Values estimated by a neural network for real and hypothetical materials:

When a cesium vacancy in Al1 Cs2 In1 Sb4 Sn4 (P-1) (under the most favorable growth conditions for the defect) is calculated with ML-r2SCAN with HSE06 band edges (remark: further charges may be stable), the defect formation energy at mid-gap is 0.45 eV.